Estimated by a model fitted to DFT

{"formula": "monoclinic HfO2", "case": "Fe on the Hf site paired with Mg at a Hf site", "xc": "ML-estimated HSE06", "energy released by the reaction Fe_Hf(-1) + Mg_Hf(0) → Fe_Hf–Mg_Hf(-1) [eV]": 0.68}